The numbers that follow are not calculations or measurements: all are machine-learned estimates of what the specified method would give. Some random noise has been added.

The value we adopt for the estimated HSE06 defect-pair binding energy of the nearest-neighbour pair of one Cl atom in an interstitial position and substitutional H on the O site in quartz-type GeO2 (remark: all defects neutral) is 3.21 eV.
For one Co atom in an interstitial position with the Ta_Cu substitutional defect as its nearest neighbour in Cu2O (Pn-3m) (remark: all defects neutral), we find the estimated HSE06 defect-pair binding energy to be 2.1 eV.
In this work, the relaxed work of separation (cost per unit area of detaching the film, with the impurity on the more favourable face) for the Ba(110)/TaN-ended Ta2N(10-11) (ε-Fe2N structure) boundary decorated with F at 6.3 atoms per nm² (remark: not checked against measurements) at the estimated r2SCAN level is about 1.1 J/m².
Going by estimated HSE06, the pair binding energy (neutral charge states, negative if unbound) for the 1NN complex of one Si atom in place of a host Sr atom with the Cl_i defect in tetragonal SrTiO3 should be 6.3 eV.
Result for an extra F atom between lattice sites as a nearest neighbour of S substituting for Si in Si (remark: all defects neutral), estimated HSE06 level, binding energy: 2.3 eV.
For a system consisting of the Se-on-Si substitution at the junction of NbNi3 and Si(111) (remark: an idealized interface), the estimated r2SCAN bulk-to-interface transfer energy (dopant energy at the best interface site minus that in the semiconductor) is -1.1 eV.
Estimated r2SCAN predicts the relaxed interfacial work of separation for an interface holding P at a dose of 5.5e14 cm^-2 between Nb(110) and Zr-ended CaZrO3(010) (orthorhombic perovskite structure) (remark: not checked against measurements) to be 0.5 J/m2.
